Properties predicted by machine learning for known or invented materials (not simulated directly):

BaDyCuTe3 (space group Cmcm) | ML-r2SCAN and r2SCAN+rVV10 | static dielectric constant: 15.6
MnBi3Sb3Se5 (space group I213) | ML-r2SCAN and r2SCAN+rVV10 | static dielectric constant: 52.3
MgHgTe2 (space group P-4m2) | ML-HSEsol | static dielectric constant: 12.6
ZnSnF6 (space group R-3) | ML-r2SCANh | static dielectric constant: 5.76
YbCd4O(BO3)3 (space group Cm) | ML-r²SCAN | static dielectric constant: 11.7
Al3Ga3B2C6 (space group P-1) | ML-r²SCAN | static dielectric constant: 14.0
K2Ge2TaNbO10 (space group P-1) | ML-r2SCAN and HSE06 | static dielectric constant: 17.0
Sr2Y4Pd3O14 (space group P3) | ML-r²SCAN | static dielectric constant: 18.9
KSbO3 (space group Fd-3m) | ML-r²SCAN | static dielectric constant: 10.2
YTaO4 (space group C2/c) | ML-HSEsol | static dielectric constant: 18.2
Ba3Al2N4 (space group P4/mbm) | ML-r²SCAN | static dielectric constant: 28.0
SnTi2O6 (space group C2/c) | ML-r2SCAN+U and HSE06 | static dielectric constant: 25.5
Rb2NiSe3 (space group P-1) | ML-r²SCAN | static dielectric constant: 8.9
GaNbO4 (space group P2/c) | ML-r²SCAN | static dielectric constant: 24.6
K2SrThSe4 (space group P2/m) | ML-r2SCAN and r2SCAN+rVV10 | static dielectric constant: 10.8
Ga24Ge5SiO48 (space group P2/m) | ML-r²SCAN | static dielectric constant: 11.0
RbBe4As3 (space group P4/mmm) | ML-r²SCAN | static dielectric constant: 13.6
Na8ZnNiF12 (space group P42nm) | ML-r2SCAN and HSE06 | static dielectric constant: 5.79
K2NaV5S3O8 (space group P-1) | ML-r2SCAN+U, with HSE06's ε∞ | static dielectric constant: 13.1
CdZrO3 (space group P-1) | ML-r²SCAN | static dielectric constant: 17.4
H12C20N3 (space group P-1) | ML-r²SCAN | static dielectric constant: 5.42
Nb3Te2Br4 (space group I-42m) | ML-r2SCAN and PBEsol+U | static dielectric constant: 11.2
Mg3(BO3)(OH)2Br (space group P21/m) | ML-r2SCAN+rVV10 | static dielectric constant: 6.48
Mg3MnS4 (space group P3m1) | ML-r2SCAN and HSE06 | static dielectric constant: 6.7
NH4BF4 (space group Pnma) | ML-r²SCAN | static dielectric constant: 4.74
Ca3Co2O5Cl2 (space group Imm2) | ML-r2SCAN+U and HSE06 | static dielectric constant: 21.8
Pr2SiO4S (space group R3m) | ML-r²SCAN | static dielectric constant: 16.0
ScIrS3 (space group P21/m) | ML-r²SCAN | static dielectric constant: 16.6
Cs2Sn5 (space group Cmcm) | ML-r2SCAN and r2SCAN+rVV10 | static dielectric constant: 17.8
Y3NbIn3SbO14 (space group C2/m) | ML-r²SCAN | static dielectric constant: 34.7
KCeON (space group R3m) | ML-r²SCAN | static dielectric constant: 23.0
Mg3Al6Cd3B2MoO18 (space group P21/c) | ML-r2SCAN+U | static dielectric constant: 8.3